ML estimates (not calculations):

Calculations on BBO [R-3m, No. 166] with ML-r²SCAN + spin-orbit coupling yield a valence spin splitting of 0.00 meV.